Approximate values: calculated results with some random noise added.

Note on the N-Si pair (N$_{O}$–Si$_{Hf}$) in ordered Hf$_{0.5}$Zr$_{0.5}$O$_2$ (Pc, ordered alloy): (2+/3+) thermodynamic transition level above the valence band edge with approximate r²SCAN is about 1.09 eV.
For the (2-/-) thermodynamic transition level above the valence band edge of the C-vacancy pair (C$_{S}$–V$_{S}$) in 2H-molybdenum(IV) sulfide, approximate r²SCAN yields 0.79 eV.
The approximate PBE0 prediction for the (-/+) thermodynamic transition level above the valence band edge of the vacancy-H pair (V$_{O}$–H$_{i}$) in hexagonal germanium oxide is 5.41 eV.
Checked the approximate HSE (-/0) thermodynamic transition level above the valence band edge for the Al-C pair (Al$_{Si}$–C$_{N}$) in beta-trisilicon tetranitride and got about 1.8 eV.
Question: For an oxygen divacancy (V$_{O}$–V$_{O}$) in θ-aluminium oxide (C2/m), what is the (-/0) thermodynamic transition level above the valence band edge in approximate PBE0? Answer: 7.00 eV.
Modelling the S-S pair (S$_{N}$–S$_{N}$) in 2H-aluminium nitride with approximate HSE, one finds that the (-/0) thermodynamic transition level above the valence band edge is about 5.73 eV.
Modelling the Ge-vacancy pair (Ge$_{Al}$–V$_{O}$) in corundum (aluminium oxide) (remark: Ge_Al–v_O can rearrange into a lower defect) with approximate PBE0, one finds that the (-/0) thermodynamic transition level above the valence band edge is 6.53 eV.
For the (0/+) thermodynamic transition level above the valence band edge of the F-N pair (F$_{O}$–N$_{O}$) in rutile tin(IV) oxide (P4$_2$/mnm), approximate r²SCAN yields about 1.5 eV.
For Mg on Si's site next to Mg on Si's site in beta-Si3N4 (P63/m) (remark: the host may rearrange around Mg_Si–Mg_Si(-1)), the (2-/-) thermodynamic transition level above the valence band edge at the approximate r²SCAN level of theory is 0.77 eV.
For the Sc-Ta pair (Sc$_{Zr}$–Ta$_{Zr}$) in monoclinic zirconium oxide (P2$_1$/c), the (-/0) thermodynamic transition level above the valence band edge expected from approximate r²SCAN is about 4.48 eV.
Next is the B-Be pair (B$_{C}$–Be$_{Si}$) in 4H-carborundum (remark: B_C–Be_Si(+2) can rearrange into a lower defect; B_C–Be_Si(+2) has rearranged away from the named sites; B_C–Be_Si can rearrange into a lower defect), where approximate HSE puts the (-/2+) thermodynamic transition level above the valence band edge at about 1.0 eV.
The approximate r²SCAN result for the (2+/4+) thermodynamic transition level above the valence band edge of the Ba-C pair (Ba$_{Hf}$–C$_{O}$) in baddeleyite-type hafnium dioxide (remark: the host may rearrange around Ba_Hf–C_O(+4); Ba_Hf–C_O(+4) may not be converged) is about 1.72 eV.
This section concerns a germanium–oxygen divacancy (V$_{Ge}$–V$_{O}$) in α-quartz germanium oxide (remark: the host may rearrange around v_Ge–v_O(-4); v_Ge–v_O(-4) may not be converged; v_Ge–v_O can rearrange into a lower defect), whose (4-/2-) thermodynamic transition level above the valence band edge in approximate r²SCAN is about 4.96 eV.
